# Neural-network predictions for real and hypothetical materials (not simulated directly)

| compound | functional | ρ_mass [g/cm^3] |
|---|---|---|
| melt-quenched amorphous S-Sb-Si (15 at.% Sb and 7 at.% Si, balance S) | an ML model of a learned potential | 2.70 |
| amorphous La52Si42Mg6 oxide | an ML model of a learned potential | 4.75 |
| amorphous Si58La37Ti5 oxynitride with 33% N | an ML model of a learned potential | 4.36 |
| melt-quenched amorphous AlSiTiScON (28.4 at.% Al, 9.9 at.% Si, 1.6 at.% Ti, 1.2 at.% Sc, 41.1 at.% O and 17.6 at.% N) | an ML model of a learned potential | 2.94 |
| melt-quenched amorphous Te-As-Se-Ge (19 at.% As, 14 at.% Se and 13 at.% Ge, balance Te) | an ML model of a learned potential | 5.09 |
| melt-quenched amorphous Si-As-Sb-Te (26 at.% As, 20 at.% Sb and 18 at.% Te, balance Si) | an ML model of a learned potential | 4.70 |
| melt-quenched amorphous Te-W-S (21 at.% W and 16 at.% S, balance Te) | an ML model of a learned potential | 5.21 |
| melt-quenched amorphous Te-Sb-Se (12 at.% Sb and 6 at.% Se, balance Te) | an ML model of a learned potential | 5.93 |
| melt-quenched amorphous SiYAlON (29.6 at.% Si, 5.4 at.% Y, 3.5 at.% Al, 40 at.% O and 21.6 at.% N) | an ML model of a learned potential | 3.04 |
| amorphous As46Sc30Y24 oxide | an ML model of a learned potential | 4.21 |
| melt-quenched amorphous S-As-Ge (21 at.% As and 17 at.% Ge, balance S) | an ML model of a learned potential | 2.71 |
| melt-quenched amorphous magnesium gallium oxide (Mg0.62Ga0.38O1.19) | an ML model of a learned potential | 3.53 |
| amorphous Mg38La33As29 oxynitride with 31% N | an ML model of a learned potential | 4.78 |
| amorphous Bi14Si17S44Te25 | an ML model of a learned potential | 3.61 |
| melt-quenched amorphous SiTaON (31.6 at.% Si, 4.7 at.% Ta, 40.7 at.% O and 22.9 at.% N) | an ML model of a learned potential | 3.39 |
| melt-quenched amorphous Si-As-Ge-Se-S (26 at.% As, 23 at.% Ge, 15 at.% Se and 4 at.% S, balance Si) | an ML model of a learned potential | 4.04 |
| amorphous Sb21Ge24S55 | an ML model of a learned potential | 3.66 |
| amorphous Si63Al34Y3 oxide | an ML model of a learned potential | 2.43 |
| melt-quenched amorphous Se-Ge (41 at.% Ge, balance Se) | an ML model of a learned potential | 4.43 |
| amorphous S51La36Sc13 oxynitride with 20% N | an ML model of a learned potential | 4.53 |
| melt-quenched amorphous aluminum yttrium silicon oxide (Al0.48Y0.3Si0.22O1.61) | an ML model of a learned potential | 3.54 |
| melt-quenched amorphous SiMgON (22.1 at.% Si, 18.8 at.% Mg, 51.4 at.% O and 7.7 at.% N) | an ML model of a learned potential | 2.67 |
| melt-quenched amorphous SiTiON (32.2 at.% Si, 2.4 at.% Ti, 57.5 at.% O and 7.8 at.% N) | an ML model of a learned potential | 2.35 |
| melt-quenched amorphous Se-Si (8 at.% Si, balance Se) | an ML model of a learned potential | 3.83 |
| amorphous Al39La35Se19Ta7 oxide | an ML model of a learned potential | 4.92 |
| melt-quenched amorphous Te-Ge-As (10 at.% Ge and 6 at.% As, balance Te) | an ML model of a learned potential | 5.56 |
| melt-quenched amorphous Se-Te (16 at.% Te, balance Se) | an ML model of a learned potential | 4.43 |
| melt-quenched amorphous gallium magnesium oxide (Ga0.75Mg0.25O1.375) | an ML model of a learned potential | 3.98 |
| melt-quenched amorphous Sb-As-Ge (34 at.% As and 18 at.% Ge, balance Sb) | an ML model of a learned potential | 5.48 |
| melt-quenched amorphous SiScON (32.5 at.% Si, 5.7 at.% Sc, 38.3 at.% O and 23.5 at.% N) | an ML model of a learned potential | 2.77 |
| melt-quenched amorphous Si-Al-Ta-O (cation ratio Si:Al:Ta = 85:12:3) | an ML model of a learned potential | 2.37 |
| melt-quenched amorphous silicon magnesium tantalum titanium oxide (Si0.63Mg0.18Ta0.14Ti0.05O1.89) | an ML model of a learned potential | 3.15 |